Estimates, from a fitted model

Columns: ML-estimated v_L [km/sec]; ML-estimated volume per atom [Å³]
NbNiSO: 5.8 13.44
sodium europium iron phosphide (NaEuFe4P4): 5.2 15.29
TiCdNi2Sn2 intermetallic: 4.75 18.23
tin chloride (SnCl4): 2.45 31.7
In4HgAs4Se: 3.82 28.0
sodium zinc silver selenide (NaZnAgSe2): 3.37 22.5